two-layer LiPH2O2 by ML-r²SCAN+rVV10 (remark: this method failed a lab check) → separation energy per unit area 0.153 J m⁻²
two-layer SnBi2Te4 by ML-r²SCAN+rVV10 (remark: this method failed a lab check) → separation energy per unit area 0.310 J m⁻²
two-layer PdS2 by ML-r²SCAN+rVV10 (remark: this method failed a lab check) → separation energy per unit area 0.400 J m⁻²
two-layer InBr3 by ML-r²SCAN+rVV10 (remark: this method failed a lab check) → separation energy per unit area 0.176 J m⁻²
two-layer OsTe3 by ML-r²SCAN+rVV10 (remark: this method failed a lab check) → separation energy per unit area 0.543 J m⁻²
two-layer CaBr2 by ML-r²SCAN+rVV10 (remark: this method failed a lab check) → separation energy per unit area 0.173 J m⁻²
two-layer NbSnTe by ML-r²SCAN+rVV10 (remark: this method failed a lab check) → separation energy per unit area 0.433 J m⁻²
two-layer HfTiSe4 by ML-r²SCAN+rVV10 (remark: this method failed a lab check) → separation energy per unit area 0.306 J m⁻²